Surrogate-model predictions

- hexagonal Ru(101̄0) on top of cubic ErSb(100): ML-estimated r²SCAN+rVV10 work of separation W_sep 3.08 J m-2